Machine-learning estimates, not calculations

cubic boron monoarsenide, H<sub>i</sub>–Cl<sub>As</sub>; ML-estimated HSE06 hybrid DFT (remark: shallow levels aren't counted); donor level (+/0) above E<sub>v</sub> 1.24 eV
zinc-blende gallium(III) antimonide, Ni<sub>i</sub>–S<sub>Sb</sub>; ML-estimated HSE06 hybrid DFT (remark: shallow levels aren't counted); transition level (+/-) above E<sub>v</sub> 0.67 eV
zinc-blende gallium monoarsenide in F-43m, N<sub>i</sub>–Cu<sub>Ga</sub>; ML-HSE06 hybrid DFT (remark: shallow levels aren't counted); acceptor level (0/-) above E<sub>v</sub> 0.23 eV
carbon in Fd-3m, Be<sub>i</sub>–Ge<sub>C</sub>; surrogate HSE06 hybrid DFT (remark: shallow levels aren't counted); donor level (+/0) above E<sub>v</sub> 3.26 eV